Approximate values from a learned model.

ScNi on top of a-HfO2 / ML-r²SCAN (remark: a learned potential made the glass) / ideal work of separation with unrelaxed surfaces 3.50 J m-2